Estimates from a network trained on simulations for known or invented materials.

We ran ML-GW (G0W0 from HSE06) on tetragonal AgCuZnSnTe4 in I-4 and found that its estimated band gap is 0.49 eV.